Estimates from a network trained on simulations for known or invented materials.

ML-r2SCAN with HSE06 band edges gives a Mg-on-In antisite defect in CuMg₂InS₄ (I4̄2m, tetragonal) (remark: further charges may be stable) a (−/0) level relative to the valence band maximum of 0.62 eV.
ML-r2SCAN with HSE06 band edges predicts that a Zn dopant on a Zr site in baghdadite (Ca₃ZrSi₂O₉) (remark: further charges may be stable) has a (−/0) level relative to the valence band maximum of 1.58 eV.
ML-r2SCAN with HSE06 band edges gives a Ni dopant on a Ga site in SrGa₂Ge₂O₈ (P2₁/c, monoclinic) (remark: further charges may be stable) a (−/0) level relative to the valence band maximum of 3.12 eV.
ML-r2SCAN+rVV10 with HSE06 band edges predicts that a N dopant on a P site in SrPTe₃ (P2₁/c, monoclinic) (remark: further charges may be stable) has a (−/0) level relative to the valence band maximum of 1.36 eV.
ML-HSE06 predicts that a C dopant on an As site in arsenic trisulfide (P2₁/c, monoclinic) (remark: further charges may be stable) has a (−/0) level relative to the valence band maximum of 1.05 eV.
ML-HSE06 predicts that Se on As's site in In3GaAs4 (P-43m) (remark: further charges may be stable) has a (−/0) level relative to the valence band maximum of 1.07 eV.
ML-r2SCAN with HSE06 band edges predicts that a Ni dopant on a Bi site in Bi₂HgO₄ (C2/m, monoclinic) (remark: further charges may be stable) has a (−/0) level relative to the valence band maximum of 1.29 eV.
ML-r2SCAN with HSE06 band edges gives the P vacancy in TmIn₃Al₈P₁₂ (P1, triclinic) (remark: further charges may be stable; 4f levels left out) a (−/0) level relative to the valence band maximum of 1.66 eV.
ML-DD-RSH-CAM predicts that a Si-on-P antisite defect in MgBe₇Si₈P₁₆ (P4̄, tetragonal) (remark: further charges may be stable) has a (−/0) level relative to the valence band maximum of 0.74 eV.
ML-r2SCAN with HSE06 band edges gives a Li dopant on a Mg site in CaMg₃(PbO₃)₄ (R32, rhombohedral) (remark: further charges may be stable) a (−/0) level relative to the valence band maximum of 0.86 eV.
ML-DD-RSH-CAM predicts that a Nb dopant on a Ra site in RaMnS₂ (R3̄c, rhombohedral) (remark: further charges may be stable) has a (−/0) level relative to the valence band maximum of 3.01 eV.
ML-r2SCAN+rVV10 with HSE06 band edges predicts that the Si vacancy in KSiAsTe (P2₁/c, monoclinic) (remark: further charges may be stable) has a (−/0) level relative to the valence band maximum of 1.10 eV.
ML-HSE06 predicts that a Rb dopant on a Ba site in Ba₄Ga₂O₇ (P2₁/c, monoclinic) (remark: further charges may be stable) has a (−/0) level relative to the valence band maximum of 0.69 eV.
ML-r2SCAN with HSE06 band edges gives a C dopant on a N site in Ba₅Si₂N₆ (P2₁2₁2₁, orthorhombic) (remark: further charges may be stable) a (−/0) level relative to the valence band maximum of 1.39 eV.
ML-HSE06 predicts that Al on Sb's site in K3Sb (Fm-3m) (remark: further charges may be stable) has a (−/0) level relative to the valence band maximum of 1.32 eV.
ML-HSE06 predicts that a vanadium dopant on a Ga site in Ga₂SiS (I4̄2d, tetragonal) (remark: further charges may be stable) has a (−/0) level relative to the valence band maximum of 1.66 eV.
ML-HSE06 predicts that Ca on Al's site in InAl4Sb5 (Imm2) (remark: further charges may be stable) has a (−/0) level relative to the valence band maximum of 0.03 eV.
ML-HSE06 predicts that a Sn dopant on a Sb site in BaSbO₂Cl (Cmcm, orthorhombic) (remark: further charges may be stable) has a (−/0) level relative to the valence band maximum of 1.43 eV.
ML-r2SCAN with HSE06 band edges predicts that the Li vacancy in LiCu₃ZrSe₄ (P4̄3m, cubic) (remark: further charges may be stable) has a (−/0) level relative to the valence band maximum of 0.20 eV.
ML-r2SCAN with HSE06 band edges predicts that a Ge dopant on a N site in C₈H₈N₂O₂ (P1̄, triclinic) (remark: further charges may be stable) has a (−/0) level relative to the valence band maximum of 2.39 eV.
ML-DD-RSH-CAM predicts that a Th-on-Lu antisite defect in LuThO₄ (I4₁/amd, tetragonal) (remark: further charges may be stable) has a (−/0) level relative to the valence band maximum of 6.46 eV.
ML-r2SCAN+rVV10 with HSE06 band edges gives a Se-on-vanadium antisite defect in Rb₈Ba₇SrV₈Se₃₂ (P2₁, monoclinic) (remark: further charges may be stable) a (−/0) level relative to the valence band maximum of 1.03 eV.
ML-DD-RSH-CAM gives a Li dopant on a Sr site in Sr₃P₆O₆N₈ (P3̄, trigonal) (remark: further charges may be stable) a (−/0) level relative to the valence band maximum of 1.22 eV.
ML-HSE06 predicts that a Sc dopant on a Ca site in calcium selenide (Fm3̄m, cubic) (remark: further charges may be stable) has a (−/0) level relative to the valence band maximum of 3.16 eV.
ML-r2SCAN+rVV10 with HSE06 band edges gives a Ga dopant on a Cd site in cadmium telluride (P6₄22, hexagonal) (remark: further charges may be stable) a (−/0) level relative to the valence band maximum of 0.98 eV.
ML-r2SCAN+rVV10 with HSE06 band edges gives an O dopant on an I site in CuHgSeI (Pmma, orthorhombic) (remark: further charges may be stable) a (−/0) level relative to the valence band maximum of 0.47 eV.
ML-DD-RSH-CAM gives the Te vacancy in AgCoTe₂ (I4̄2d, tetragonal) (remark: further charges may be stable) a (−/0) level relative to the valence band maximum of 0.70 eV.
ML-DD-RSH-CAM gives the K vacancy in KCuHgGeS₄ (I4̄, tetragonal) (remark: further charges may be stable) a (−/0) level relative to the valence band maximum of 0.39 eV.
ML-r2SCAN with HSE06 band edges predicts that a Co dopant on a Mo site in ScMo₂N₃ (Fdd2, orthorhombic) (remark: further charges may be stable) has a (−/0) level relative to the valence band maximum of 0.20 eV.
ML-r2SCAN with HSE06 band edges gives N on O's site in BaAl2O4 (P63) (remark: further charges may be stable) a (−/0) level relative to the valence band maximum of 2.75 eV.
ML-r2SCAN+rVV10 with HSE06 band edges predicts that Hg vacancy in HgGaAlGeAs4 (I-4) (remark: further charges may be stable) has a (−/0) level relative to the valence band maximum of 0.03 eV.
ML-HSE06 gives a F dopant on a S site in Rb₂AgNbS₄ (Fddd, orthorhombic) (remark: further charges may be stable) a (−/0) level relative to the valence band maximum of 2.81 eV.